# Output of a DFT surrogate for real and hypothetical materials (not simulated directly)

Crystal & Space group & System & Functional & Remark & Result \\
\hline
WPd₂Pt & P4mm & - & ML-PBEsol + SOC & - & ρ(300 K) 11.5 μΩ·cm \\
Ca₃Cu₂Br₈ & C2/m & - & ML-r2SCAN+rVV10 & without LO-TO splitting & highest optical phonon frequency at Γ 225 1/cm \\
Sc₂Zr₂PbO₆(BO₃)₂(100) & C2 & - & ML-DFT (r2SCAN) & - & IP 7.14 eV \\
non-crystalline As₂₂Ge₂₃Se₅₅ & - & - & ML-r2SCAN with HSE06's shift & a learned potential made the glass; this method failed a lab check & estimated Eg (Tauc) 1.44 eV \\
Ca₃Pd₃Au(010) & Cmcm & - & ML-RPBE & - & oxygen adsorption energy calculated with the RPBE functional -0.55 eV \\
LiPt2Te4 & R-3m & - & ML-r2SCAN+rVV10 & - & heat of formation -0.50 eV per atom \\
Sc6CoNi2Sn3 & P-1 & (101) surface & ML-r2SCAN+rVV10 & - & work function 3.69 eV \\
CaAlNS & R3m & - & ML-DFT (r2SCAN) & - & high-frequency dielectric constant ε∞ 4.76 \\
non-crystalline 72.6TiO₂-27.4Sc₂O₃ (mol%) & - & - & ML-r2SCAN+rVV10 & a learned potential made the glass & material density 3.91 g/cm^3 \\
CdInSn₇Pt₇F₂(150) & Cmc2₁ & - & ML-DFT (r2SCAN) & - & work function 4.51 eV \\
Sr0.5Ca0.5Zr0.75Ti0.25O3/Ba0.5Sr0.5TiO3 on SrTiO3(001) & - & - & an ML model of a dielectric-dependent hybrid + SOC & this method failed a lab check & band offset VBM(Sr₀.₅Ca₀.₅Zr₀.₇₅Ti₀.₂₅O₃) − VBM(Ba₀.₅Sr₀.₅TiO₃) -0.67 eV \\
ordered In₀.₇₅Al₀.₂₅Sb & P-43m & - & ML-r2SCAN+rVV10 & - & average linear thermal expansion coefficient at room temperature 5.2 ppm/°C \\
ZnRh₂Se₄ & Fd-3m & point defect F_Se & ML-r2SCAN with HSE06 band edges & further charges may be stable & (+1/0) level relative to the valence band maximum 0.97 eV \\
Ba₂Er₂Mg₂InAl & P4mm & - & ML-DFT (r2SCAN) & 4f levels left out & estimated band gap 0.00 eV \\
interface of In₀.₁₂₅Ga₀.₈₇₅As₀.₆₈₇₅P₀.₃₁₂₅ with Al₀.₇₅Ga₀.₂₅As, pseudomorphic on AlAs₀.₉₉Sb₀.₀₁(110) & - & - & ML-HSE06 + SOC & this method failed a lab check & band offset CBM(Al₀.₇₅Ga₀.₂₅As) − CBM(In₀.₁₂₅Ga₀.₈₇₅As₀.₆₈₇₅P₀.₃₁₂₅) 0.27 eV \\
ordered BeSe₀.₅S₁.₅ & P6₃/mmc & - & ML-r2SCAN+D4 & - & average lattice thermal conductivity κL at room temperature without isotope scattering (Boltzmann transport equation, r2SCAN) 16.0 W/m-K \\
Fe & Pm-3n & (111) surface & ML-DFT (r2SCAN) & - & work function 4.08 eV \\
Bi(0001) on an antifluorite-structured Li₂O(111) substrate & - & - & ML-r2SCAN+rVV10 & this method failed a lab check & W_sep 0.27 J/m² \\
KCu₂H₃P₂S₈F₂ & C2/m & - & ML-DFT (r2SCAN) & - & bulk modulus B 17.1 GPa \\
La₂O₂Se & I4/mmm & - & ML-r2SCAN, over all directions & - & CBM effective mass 1.24 m_0 \\
SiGeO₃ & R-3 & - & ML-DFT (r2SCAN) & - & average lattice thermal conductivity κL at room temperature without isotope scattering (Boltzmann transport equation, r2SCAN) 37 W/m-K \\
Ca₃Mo₂W₄O₂₁ & P-1 & point defect Hᵢ & ML-r2SCAN with HSE06 band edges & further charges may be stable & (0/-1) level relative to the valence band maximum 4.46 eV \\
Ti3Ga on Si(111), with segregated Sb & - & - & ML-r2SCAN with HSE06 band edges & this method failed a lab check & Ec − EF at the interface 0.27 eV \\
MgTa₂Pt₉ & P4/mmm & - & ML-DFT (r2SCAN) & - & shear modulus μ 112 GPa \\